FrKBiF7 in C2/c, at 300 K
functional: ML-r2SCAN+U
lattice thermal conductivity κ<sub>l</sub> in the absence of isotopic disorder: 0.49 W m⁻¹ K⁻¹

Ta<sub>2</sub>Ca<sub>3</sub>O<sub>8</sub> in Cmce, orthorhombic
functional: ML-r2SCAN0
remark: without LO-TO splitting
highest-frequency Γ mode without LO–TO splitting: 911 cm⁻¹

CeSr<sub>2</sub>Li<sub>2</sub>S<sub>5</sub> in C2/m, monoclinic
functional: ML-r2SCAN
electron effective mass: 34 m_e

MgSSe (12.5% Se)/Ge heterostructure, coherently strained to (110)-oriented Ge
functional: ML-HSE06 + spin-orbit coupling
remark: this method failed a lab check
valence band offset E<sub>v</sub>(MgS<sub>0.875</sub>Se<sub>0.125</sub>) − E<sub>v</sub>(Ge): -2.49 eV

Hf<sub>2</sub>CN in Cmcm, orthorhombic
functional: ML-r2SCAN, from the Fermi surface
mean free-carrier plasma frequency ω<sub>pl</sub>: 5.53 eV

Er2SnAs4S11 in Pna21
functional: ML-r2SCAN+rVV10
remark: without LO-TO splitting
highest-frequency Γ mode without LO–TO splitting: 391 cm⁻¹

Mg<sub>6</sub>Si<sub>3</sub>P<sub>11</sub>Au<sub>3</sub> in P2<sub>1</sub>, monoclinic
functional: ML-r2SCAN
direction-averaged coefficient of linear thermal expansion (CLTE) at room temperature: 6.3 ppm/K

Hf<sub>4</sub>MgSr<sub>23</sub>O<sub>32</sub> in Cmmm, orthorhombic, (1 1 1) facet
functional: ML-r2SCAN
ionization energy: 3.71 eV